At the ML-r2SCAN+rVV10 level, amorphous Sn59Nb25Si16 oxynitride with 50% N (remark: a learned potential made the glass) shows a density of 5.67 g/cm³.
At the ML-r2SCAN+rVV10 level, a-B17.4Si9.4Zr9.4O63.8 (remark: a learned potential made the glass) shows a density of 2.98 g/cm³.
At the ML-r2SCAN+rVV10 level, amorphous Si55Ge30Ca15 oxynitride with 23% N (remark: a learned potential made the glass) shows a density of 3.18 g/cm³.
According to ML-r2SCAN+rVV10, a-Hf19.7Al18.2O52.8N9.3 (remark: a learned potential made the glass) has a density of 7.09 g/cm³.
At the ML-r2SCAN+rVV10 level, a-Zr33Al2.3Y2.3O41.9N20.6 (remark: a learned potential made the glass) shows a density of 5.44 g/cm³.
At the ML-r2SCAN+rVV10 level, amorphous Si76La24 oxynitride with 20% N (remark: a learned potential made the glass) shows a density of 3.64 g/cm³.
At the ML-r2SCAN level, amorphous Fe61Ni28La11 (remark: a learned potential made the glass) shows a density of 7.60 g/cm³.
At the ML-r2SCAN+rVV10 level, a-IZO (Zn:In = 81:19) (remark: a learned potential made the glass) shows a density of 5.87 g/cm³.
According to ML-r2SCAN+rVV10, a-Te25.5Zn6.4Hf3.5O64.5 (remark: a learned potential made the glass) has a density of 5.83 g/cm³.
According to ML-r2SCAN+rVV10, a-Sn24.8Zr5.1In4.1O66 (remark: a learned potential made the glass) has a density of 6.43 g/cm³.
According to ML-r2SCAN+rVV10, amorphous Ge27As62Se11 (remark: a learned potential made the glass) has a density of 4.86 g/cm³.
At the ML-r2SCAN+rVV10 level, amorphous lanthanum-phosphorus-sulfur (8 at.% La, 46 at.% P and 46 at.% S) (remark: a learned potential made the glass) shows a density of 2.91 g/cm³.
At the ML-r2SCAN+rVV10 level, a-B25.4P7.6Ca4.9O62 (remark: a learned potential made the glass) shows a density of 2.31 g/cm³.
At the ML-r2SCAN+rVV10 level, amorphous Si28Ge11Se48S13 (remark: a learned potential made the glass) shows a density of 3.29 g/cm³.
At the ML-r2SCAN+rVV10 level, a-ITZO (Sn:In:Zn = 47:44:9) (remark: a learned potential made the glass) shows a density of 6.68 g/cm³.
According to ML-r2SCAN+rVV10, a-Al16.8Bi12.6Ti5.4Ge3.4O61.8 (remark: a learned potential made the glass) has a density of 5.65 g/cm³.
At the ML-r2SCAN+rVV10 level, amorphous tantalum-indium-antimony-selenium (28 at.% Ta, 5 at.% In, 26 at.% Sb and 41 at.% Se) (remark: a learned potential made the glass) shows a density of 7.68 g/cm³.
According to ML-r2SCAN+rVV10, amorphous titanium-silicon-selenium-sulfur (14 at.% Ti, 37 at.% Si, 43 at.% Se and 6 at.% S) (remark: a learned potential made the glass) has a density of 3.36 g/cm³.
At the ML-r2SCAN level, zirconium-boron metallic glass (82 at.% Zr and 18 at.% B) (remark: a learned potential made the glass) shows a density of 6.33 g/cm³.
At the ML-r2SCAN+rVV10 level, a-Al25Si17.4O28.2N29.4 (remark: a learned potential made the glass) shows a density of 3.01 g/cm³.
According to ML-r2SCAN+rVV10, amorphous B50Au31Al19 oxide (remark: a learned potential made the glass) has a density of 4.73 g/cm³.
At the ML-r2SCAN+rVV10 level, amorphous germanium-arsenic-selenium (7 at.% Ge, 16 at.% As and 77 at.% Se) (remark: a learned potential made the glass) shows a density of 4.27 g/cm³.
At the ML-r2SCAN+rVV10 level, amorphous gallium-tellurium-selenium (19 at.% Ga, 19 at.% Te and 62 at.% Se) (remark: a learned potential made the glass) shows a density of 4.81 g/cm³.
At the ML-r2SCAN+rVV10 level, amorphous Al52Hf48 oxynitride with 31% N (remark: a learned potential made the glass) shows a density of 6.89 g/cm³.